Surrogate-model predictions

| Crystal | Case | Theory | Binding energy (positive if they attract) (Zn_Si(-1) + v_Ge(0) → Zn_Si–v_Ge(-1)) [eV] |
|---|---|---|---|
| zinc-blende SiGe | nearest-neighbor pair of the germanium vacancy and a zinc atom occupying a silicon site, an ordered alloy | ML-HSE06 | 1.35 |